Estimated by a model fitted to DFT

compound	system	method	result
4H-SiC	scandium–phosphorus defect pair (Sc_{C}–P_{C})	ML-predicted HSE06 hybrid DFT	E_bind for neutral defects (energy released on pairing) 1.89 eV
zinc-blende GaAs	gallium–phosphorus defect pair (Ga_{i}–P_{As})	estimated HSE06 hybrid DFT	E_bind for E_F at the CBM (energy released on pairing) 0.29 eV